Values estimated by a neural network:

Sc3NiAg3Si2 (P-62m) was studied in ML-r²SCAN, where its unscreened free-electron (Drude) plasma energy equals 3.19 eV.
Within ML-r²SCAN, Pd2Ag2Au3 (Cmmm) is found to have an unscreened free-electron (Drude) plasma energy of 6.38 eV.